Properties predicted by machine learning for known or invented materials (not simulated directly)

With ML-r2SCAN, we obtain for Na4Sr2SiSbP3 (P-1, no. 2) a high-frequency dielectric constant ε_∞ (r2SCAN) of 6.91.

With ML-r2SCAN and HSE06, we obtain for CaFeF6 (calcium iron fluoride) (P-1, no. 2) a high-frequency dielectric constant of 2.48.

Calculations on Cr3(PO4)2 (P2_1/c, no. 14) with ML-HSE06 yield a high-frequency dielectric constant of 3.02.

Calculations on K2Li14CrS7O32 (C2, no. 5) with ML-r2SCAN yield a high-frequency dielectric constant of 2.38.

Calculations on Zn3TeSe2 (I-4m2, no. 119) with ML-r2SCAN and r2SCAN+rVV10 yield a high-frequency dielectric constant of 6.93.

With ML-r2SCAN, we obtain for CsK3Ta4O12 (cesium potassium tantalum oxide) (Im-3m, no. 229) a high-frequency dielectric constant ε_∞ (r2SCAN) of 5.01.

With ML-HSE06, on the structure from r2SCAN+rVV10, we obtain for CaTa2O4 (calcium tantalum oxide) (Pbcm, no. 57) an ion-clamped dielectric constant from the HSE06 hybrid functional of 7.14.

With ML-r2SCANh, we obtain for TiTaSbO6 (Cc, no. 9) a high-frequency dielectric constant of 5.21.

Calculations on CoB2S4O16 (P-1) with ML-r2SCAN and HSE06 yield a high-frequency dielectric constant of 2.44.

With ML-r2SCAN, we obtain for Tb2OSeF2 (P6_3/m, no. 176) a high-frequency dielectric constant ε_∞ (r2SCAN) of 4.49.

Calculations on Mg3NbN3 (magnesium niobium nitride) (Cmcm, no. 63) with ML-r2SCAN yield a high-frequency dielectric constant of 12.5.

With ML-r2SCAN and r2SCAN+rVV10, we obtain for YMo6PS19 (P1, no. 1) a high-frequency dielectric constant of 7.75.